| crystal | functional | remark | work of separation W_sep [J m⁻²] |
|---|---|---|---|
| monoclinic PbTi3O7(001) on a cubic Si(111) substrate, coincidence cell 4 | ML-r2SCAN+rVV10 | this method failed a lab check | 1.78 |
| P6322 BaAl2O4(0001) on I4/mmm Ca4P2O(101) | ML-r2SCAN+rVV10 | this method failed a lab check | 2.01 |
| P63/mmc MnAs(10-10) on P42/mnm TiO2(100) | ML-r2SCAN+rVV10 | this method failed a lab check | 0.49 |
| MoSi2-type OsAl2(001) on a trigonal BaMg2Sb2(0001) substrate | ML-r2SCAN+rVV10 | this method failed a lab check | 1.36 |
| tetragonal AgAlSe2(110) on an α-CaF2(110) substrate, coincidence cell 2 | ML-r2SCAN+rVV10 | this method failed a lab check | 0.79 |
| tetragonal TaAs(101) on a tetragonal Ba2OTe(001) substrate | ML-r2SCAN+rVV10 | this method failed a lab check | 0.71 |
| cubic BaMoO3(100) on a trigonal B2O3(01-11) substrate | ML-r2SCAN+rVV10 | this method failed a lab check | 1.03 |
| rhombohedral GeSb2Te4(0001) on an orthorhombic Zn2SnO4(010) [spinel (110)] substrate | ML-r2SCAN+rVV10 | this method failed a lab check | 0.65 |
| bct In(101) on a monoclinic Al2O3(100) substrate | ML-r2SCAN+rVV10 | this method failed a lab check | 0.38 |
| I4/mcm TlInSe2(100) on R-3m RbHoSe2(10-14) | ML-r2SCAN+rVV10 | this method failed a lab check | 0.36 |
| monoclinic SrSiO3(10-1) on an orthorhombic TiP2S6(110) substrate | ML-r2SCAN+rVV10 | this method failed a lab check | 0.47 |
| tetragonal Sr3SiO5(100) on a hexagonal WSe2(0001) substrate | ML-r2SCAN+rVV10 | this method failed a lab check | 0.33 |
| I4/mmm Ba2SnO4(001) on Fm-3m Cu(100), fit 4 | ML-r2SCAN+rVV10 | this method failed a lab check | 0.94 |
| tetragonal Pd4S(001) on a cubic TiC(100) substrate | ML-r2SCAN+rVV10 | this method failed a lab check | 3.18 |
| bixbyite Lu2O3(110) on a cubic Li2Te(110) substrate, coincidence cell 2 | ML-r2SCAN+rVV10 | this method failed a lab check | 0.84 |
| Pm-3m LuPd(100) on Pnma SrCaGe(100) | ML-r2SCAN+rVV10 | this method failed a lab check | 1.58 |